Within ML-HSE06, on the structure from r2SCAN+U, Sc3VO6 [#148] is found to have an electronic permittivity of 4.08.

(AsH3)(H2S)3(As4S4)4 [#1] was studied in ML-DFT (r2SCAN), where its electronic permittivity by r2SCAN equals 4.98.

Within ML-hybrid DFT (HSE06), Rb3Tc3C6O8F16 [#1] is found to have an electronic permittivity of 2.20.

LiBaLaO3 [P21/c] was studied in ML-DFT (r2SCAN), where its electronic permittivity equals 4.02.

Within ML-DFT (r2SCAN), C4H12N2S2Zn [C2/c] is found to have an electronic permittivity of 2.87.

Within ML-hybrid DFT (HSE06), Ni3Sb4O6H6 [#160] is found to have an electronic permittivity of 4.48.

Within ML-hybrid DFT (HSE06), CaBiFeB2O7 [#60] is found to have an electronic permittivity of 3.92.

Within ML-DFT (r2SCAN), Al2SiS [I-42d] is found to have an electronic permittivity of 8.6.

Ca3C3Se [#187] was studied in ML-DFT (r2SCAN), where its electronic permittivity equals 5.42.

Cu6WSiS8 [#186] was studied in ML-DFT (r2SCAN), where its electronic permittivity by r2SCAN equals 6.86.

Within ML-hybrid DFT (HSE06), MgAl2SiO6 [#2] is found to have an electronic permittivity of 2.80.

Within ML-DFT (r2SCAN), SiTeSe [#44] is found to have an electronic permittivity by r2SCAN of 6.19.